Wherever a method is named below, the value is a machine-learned estimate of what it would give, not a calculation or measurement. Some random noise has been added.

Method: ML-estimated HSE06; property: complex binding energy for neutral pair from neutral constituents (positive if bound); structure: interstitial Mn next to interstitial Ru in 4H-SiC (P63mc); value: about 2.0 eV.
For one molybdenum atom in an interstitial position at an interface site in the a-La₂O₃/Si(100) stack (remark: an idealized interface; a learned potential made the glass), the ML-estimated r2SCAN minimum segregation energy (interface minus semiconductor interior, at the most favourable site) is 0.1 eV.
The table lists the ML-estimated r2SCAN relaxed adhesion energy (work per area to split the interface, minimized over which surface keeps the impurity) for Cu₃Au(111) on Ni₂Si(101) (Co2Si structure) with 12.7 atoms of boron per square nanometre trapped beneath the film (remark: not checked against measurements) as 1.89 J m-2.
For Nb(110) on LiF(110) (rock salt structure) with an amount of boron equivalent to 1/4 ML between them (remark: this method failed a lab check: a work of adhesion's change between two substrates), the relaxed separation work expected from ML-estimated r2SCAN+rVV10 is about 0.69 J m-2.
In this work, the dopant segregation energy (best interface site relative to the semiconductor interior, negative if the interface is preferred) for a single sodium interstitial at the buried interface of Zr₂Si (relaxed from COD 2310931)-covered Si(111) (remark: an idealized interface) at the ML-estimated r2SCAN level is -0.8 eV.
Evaluating the relaxed separation energy per unit area for the Rh(001)/ZrSiO₄(101) (zircon structure) interface with 4.2 atoms/nm² of sulfur (remark: this method failed a lab check: a work of adhesion's change between two substrates) with ML-estimated r2SCAN+rVV10 gives about 0.6 J m-2.
Based on ML-estimated HSE06, the neutral-interstitial binding energy for the defect in diamond cubic silicon made by adding an interstitial sodium atom to a vacant site bordered by two Al in substitutional positions is estimated at about 1.9 eV.
For Li on Si's site next to interstitial Li in diamond cubic Si (Fd-3m), the binding energy of the complex (> 0 is attractive) for neutral defects at the ML-estimated HSE06 level of theory is 2.11 eV.
With ML-estimated HSE06, the binding energy (positive if they attract) (between neutral defects) for interstitial Pt next to interstitial Zn in monoclinic ZrO2 (P21/c) is -0.1 eV.
